Ir7Cu7NbTa in Ia-3d by ML-r2SCAN meta-GGA -> Im ε_inter at ħω = 0.5 eV 86